A fitted model's guesses for materials that may not exist:

The (100) surface of CaRhAl5 in P4/mmm was studied in ML-r2SCAN meta-GGA, where its surface energy σ equals 1.23 J m⁻².